Estimated by a model fitted to DFT

| Formula | Method | Remark | Work of separation per unit area [J/m2] |
|---|---|---|---|
| orthorhombic NiGe(101) deposited on orthorhombic Ca3SiO(110) | ML-r2SCAN+rVV10 | this method failed a lab check: work of separation | 1.8 |